Surrogate-model predictions

| crystal | method | remark | work per unit area to separate the interface into two free surfaces [J/m2] |
|---|---|---|---|
| Mo3Ge(111) deposited on InSiTe3(0001) | surrogate r2SCAN+rVV10 | this method failed a lab check: work of separation | 2.52 |
| Fd-3m NdPt2(100) on Pm-3m SrTiO3(100) | surrogate r2SCAN+rVV10 | this method failed a lab check: work of separation | 2.71 |
| TiSe2(0001) deposited on Mo3Te4(10-11) | surrogate r2SCAN+rVV10 | - | 0.29 |